Surrogate-model predictions for real and hypothetical materials (not calculations):

ML-r2SCAN run on Cd8GaP15 [P1] finished: mean electron effective mass = 0.38 m_e
ML-r2SCAN+rVV10 run on hexagonal C [P63/mmc], dilute limit of Ag doping finished: heat of solution from its element = 7.61 eV
ML-r2SCAN+rVV10 run on Sr9La2Mg12Ir6Rh6 [C2/m] finished: bulk modulus = 55 GPa
ML-PBEsol run on orthorhombic Eu2FeRuC2 [F222] finished: formation energy = -0.17 eV/atom
ML-DD-RSH-CAM run on PbGe4O9 [P321], Tl on Pb's site (remark: further charges may be stable) finished: transition level above valence band (0/-1) = 2.67 eV
ML-r2SCAN run on hexagonal Mg2WHf6 [P6/mmm] finished: estimated band gap = 0.00 eV
ML-r2SCAN with HSE06's shift run on amorphous Sb34Si15As18Nb33 (remark: a learned potential made the glass; this method failed a lab check) finished: estimated Tauc gap = 1.70 eV
ML-r2SCAN run on monoclinic Cs3La2YTe6 [C2/m], V_Te⁰ center, Te-rich finished: formation energy = 4.37 eV
ML-r2SCAN+rVV10 run on Ca(111) on SrHfO3(001) (orthorhombic perovskite structure) (remark: this method failed a lab check) finished: work of separation = 1.25 J/m²
ML-r2SCAN+rVV10 with HSE06 band edges run on monoclinic MoO2 (10-1) deposited on GaN (0001) (P63/mmc) (remark: this method failed a lab check) finished: electron barrier = 1.29 eV
ML-r2SCAN+U+rVV10 run on KU(BO3)2 [R-3] finished: mean electron effective mass = 2.61 m_e
ML-r2SCAN run on CeRhCd [Cmcm] finished: bulk modulus = 80 GPa